Estimated by a model fitted to DFT

| Formula | Space group | Case | Theory | Migration barrier [eV] |
|---|---|---|---|---|
| zinc-blende cadmium telluride | F-43m | P_i diffusion, 3+ charge state | ML-r²SCAN | 0.96 |
| zinc-blende gallium antimonide | F-43m | P_i diffusion, neutral charge state | ML-estimated r²SCAN | 0.51 |
| LaAlO3 | R-3c | H migration by the interstitial mechanism, rhombohedral, charge +1 | ML-estimated r²SCAN | 0.5 |
| rutile tin dioxide | P42/mnm | Pt_i diffusion, neutral charge state | surrogate r²SCAN | 0.81 |
| zircon-type hafnium silicate | I41/amd | O-vacancy-assisted migration of O-site I, 1- charge state | surrogate HSE | 4.57 |
| zinc-blende ZnSe | F-43m | S_i diffusion, 2- charge state | ML-predicted HSE | 1.17 |
| bixbyite yttrium oxide | Ia-3 | Pd_i diffusion, 4+ charge state | surrogate r²SCAN | 1.97 |
| diamond-cubic carbon | Fd-3m | C-vacancy-assisted migration of C-site Li, 1+ charge state | surrogate r²SCAN | 6.54 |